Estimated by a model fitted to DFT

crystal; functional; remark; ideal work of separation (W_sep) [J m-2]
Im-3m K(110) on I-43d Sc4C3(110); surrogate r2SCAN+rVV10; this method failed a lab check: work of separation; 0.75
Im-3m K(110) with an I4/m Nb5Se4(110) overlayer; surrogate r2SCAN+rVV10; -; 0.63
Fm-3m PaN(100) on P63/mmc Re(0001); surrogate r2SCAN+rVV10; -; 3.5
Pa-3 RuTe2(110) with a Pm-3m NbRh3(110) overlayer; surrogate r2SCAN+rVV10; this method failed a lab check: work of separation; 3.2